Estimates for ideal, clean interfaces

Compound & Method & Remark & Work of separation [J/m²] \\
\hline
Fm-3m Al(111) on Fm-3m Rb2Se(111) & ML-r2SCAN+rVV10 & this method failed a lab check: work of separation & 0.3 \\
bixbyite-type In2O3(110) covered by CuZn(110) & ML-r2SCAN+rVV10 & this method failed a lab check: a work of adhesion's change between two substrates & 1.6 \\
I4_1/amd Sn(100)/I4/mmm Bi2O2Se(112) stack & ML-r2SCAN+rVV10 & this method failed a lab check: work of separation & 0.6 \\
P6/mmm La10Si8O3(10-10)/Cmcm CaAg(111) stack & ML-r2SCAN+rVV10 & - & 1.4 \\